Machine-learning estimates, not calculations

Formula & Space group & Case & Theory & Remark & Result \\
\hline
4H-SiC & - & Ag atom occupying a C site next to an O_C substitution & ML-HSE06 & - & Fermi-level-dependent binding energy at mid-gap 2.2 eV \\
α-Al2O3 & R-3c & interstitial H atom with the Cl_i defect as its nearest neighbour & estimated HSE06 & - & binding energy (positive if they attract) (Cl_i(0) + H_i(+1) → Cl_i–H_i(+1)) 0.66 eV \\
Si2N2O & Cmc21 & La on Si's site next to Re on Si's site & ML-predicted HSE06 & shallow levels aren't counted & +1/0 thermodynamic level below the CBM 4.93 eV \\
silicon & - & complex of As occupying one Si site and O on the Si sublattice at nearest-neighbour separation & surrogate HSE06 & - & charge-conserving binding energy for As_Si(+1) + O_Si(-1) + e⁻ → As_Si–O_Si(-1) 1.76 eV \\
alpha-quartz SiO2 & P3221 & vacancy of O next to interstitial Na & ML-HSE06 & - & binding energy of the +1 complex -0.02 eV \\
2H-MoS2 & P63/mmc & complex of C at a site normally held by S and I substituting for S at nearest-neighbour separation & ML-estimated HSE06 & - & neutral complex dissociation energy 1.4 eV \\
β-Ga2O3 & - & one Y atom in place of a host Ga atom with C on the O sublattice as its nearest neighbour & ML-predicted HSE06 & shallow levels aren't counted & +1/0 level, VBM-referenced 2.71 eV \\
alpha-quartz GeO2 & P3121 & Ca on Ge's site next to interstitial N & estimated HSE06 & shallow levels aren't counted & 0/-1 level, VBM-referenced 2.72 eV \\
HfZrO4 & Pc & complex of Al on the Zr site and an extra, interstitial Cu atom, an ordered alloy & surrogate HSE06 & shallow levels aren't counted & +1/0 level relative to the VBM 2.75 eV \\
monoclinic HfO2 & - & Re on Hf's site next to interstitial K & ML-predicted HSE06 & - & binding energy with pair and constituents neutral 1.28 eV \\
zinc-blende GaAs & F-43m & germanium atom occupying a gallium site paired with a Se_As substitution & surrogate HSE06 & - & fixed-charge binding energy for Ge_Ga(+1) + Se_As(+1) + 2 e⁻ → Ge_Ga–Se_As(0) 0.07 eV \\
monoclinic ZrO2 & - & Ba on Zr's site next to Lu on Zr's site & estimated HSE06 & - & binding energy of the neutral pair 0.71 eV \\
hexagonal La2O3 & P-3m1 & B on La's site next to W on La's site & surrogate HSE06 & shallow levels aren't counted & thermodynamic charge transition level (+3/+2) from the valence band 2.82 eV \\
β-Si3N4 & P63/m & Sn at a site normally held by Si adjacent to substitutional S on the N site & ML-predicted HSE06 & - & binding energy associated with S_N(+1) + Sn_Si(0) → S_N–Sn_Si(+1) 0.06 eV \\
anatase (TiO2) & - & extra Mn atom between lattice sites next to a single Nb atom replacing Ti & surrogate HSE06 & - & binding energy of the complex formed via Nb_Ti(+1) + Mn_i(+3) → Nb_Ti–Mn_i(+4) -0.19 eV \\
tetragonal SrTiO3 & - & Cu on Ti's site next to Fe on Ti's site & ML-HSE06 & - & binding energy (positive if they attract) (Cu_Ti(+1) + Fe_Ti(+1) + h⁺ → Cu_Ti–Fe_Ti(+3)) 0.23 eV \\